Rough figures, taken from calculations and perturbed at random

Li_Be in wurtzite BeO was studied in approximate HSE06, where its (+1/0) thermodynamic transition level above the valence band edge equals 0.57 eV. Within approximate HSE06, the V_Sn-V_Sn associate in α-SnO (P4/nmm, No. 129) (remark: the host may rearrange around v_Sn–v_Sn(-2); v_Sn–v_Sn(-4) may not be converged) is found to have a (−2/−4) thermodynamic transition level above the valence band edge of 0.75 eV. The Sc_Hf-Sn_Hf associate in m-HfO2 was studied in approximate HSE06, where its (0/−1) thermodynamic transition level above the valence band edge equals 0.4 eV. The Mg_Sc-Mg_Sc associate in cubic Sc2O3 (Ia-3, No. 206) was studied in approximate HSE06, where its (0/−2) thermodynamic transition level above the valence band edge equals 1.35 eV. Ga on Si's site next to a vacancy of C in 4H-SiC (P63mc) was studied in approximate HSE06, where its (+1/0) thermodynamic transition level above the valence band edge equals 1.75 eV. The Al_B-V_N associate in h-BN was studied in approximate HSE06 (remark: Al_B–v_N(-1) has rearranged away from the named sites), where its (0/−1) thermodynamic transition level above the valence band edge equals 3.44 eV. Within approximate HSE06, the Na_Ca-H_i associate in CaF2 (Fm-3m, No. 225) is found to have a (+1/0) thermodynamic transition level above the valence band edge of 1.04 eV. Within approximate HSE06, Y on Al's site next to a vacancy of Al in wurtzite AlN (P63mc) (remark: Y_Al–v_Al can rearrange into a lower defect) is found to have a (−1/−2) thermodynamic transition level above the valence band edge of 2.4 eV. The Sn_C-V_C associate in diamond (C) was studied in approximate HSE06, where its (+1/0) thermodynamic transition level above the valence band edge equals 0.64 eV. Within approximate HSE06, the As_Ge-V_Ge associate in rutile GeO2 (P4_2/mnm, No. 136) (remark: As_Ge–v_Ge can rearrange into a lower defect) is found to have a (−2/−3) thermodynamic transition level above the valence band edge of 1.7 eV. Within approximate HSE06, Sr_Hf in ordered Hf0.5Zr0.5O2 (Pc, No. 7) (an ordered alloy) is found to have a (0/−2) thermodynamic transition level above the valence band edge of 1.36 eV. Within approximate HSE06, the Li_Ga-Mn_Ga associate in GaN is found to have a (+1/0) thermodynamic transition level above the valence band edge of 0.26 eV.